# Predictions of a model fitted to DFT for materials that may not exist

1. HfN(100)/ML ZrSe2: ML-r2SCAN+rVV10 with HSE06 band edges (remark: this method failed a lab check) Schottky barrier Φn 0.2 eV
2. (0 1 0) LaAu2InGa surface (Cm, no. 8): ML-r2SCAN vacuum work function 3.9 eV
3. VRe4Ge4 (I4/m, no. 87): ML-r2SCAN intrinsic resistivity at 300 K 79 uOhm cm
4. (1 0 0) barium iridate surface (C2/m, no. 12): ML-RPBE E_ads(Cl) from RPBE -1.2 eV
5. Bi2ZnZrO6 (R3, no. 146): ML-r2SCAN average electron effective mass 0.8 m0
6. Cu3Si4O8 (P4/mmm, no. 123), Cu–Si antisite pair, charge: 0: ML-r2SCAN antisite pair formation energy (nearby sites) 2.9 eV
7. (0 1 0) Rb2HgZn2S4 surface (I222, no. 23): ML-r2SCAN+rVV10 valence band maximum below the vacuum level 5.3 eV
8. Ba3Sc2F12 (P4/mbm, no. 127): ML-r2SCAN Tr(κL)/3 of the isotopically pure material at 300 K (BTE, r2SCAN functional) 1.5 W/(m·K)
9. BaGa2O4 (P-31m): ML-r2SCANh predicted VBM–CBM gap 4.6 eV
10. interface between largely disordered Lu3Ga and a-ZrO2: ML-r2SCAN (remark: a learned potential made the glass) unrelaxed Wad 5.1 J m-2
11. (3 1 0) ordered CdSiAs1.5P0.5 surface (C2, no. 5): ML-r2SCAN+rVV10 surface formation energy 0.8 J m-2
12. amorphous (SiO2)0.485(Al2O3)0.212(SrO)0.303: an ML model of a learned potential ρ 3.1 g/cm³
13. (0 0 1) Zn2InAg7SeS6 surface (P-1, no. 2): ML-r2SCAN surface formation energy 0.3 J m-2
14. RbK2InBi2 (Ibam, no. 72): ML-r2SCAN+rVV10 formation energy from the elements -0.5 eV atom⁻¹
15. 4H-SiC/a-AlSmO3 interface: ML-r2SCAN with hybrid band edges (remark: a learned potential made the glass; this method failed a lab check; 4f levels left out) conduction-edge offset (AlSmO3 minus 4H-SiC) 0.7 eV
16. Mg2CoMo3W7O27 (P-1), (100) surface: ML-r2SCAN+U surface formation energy 1.1 J m-2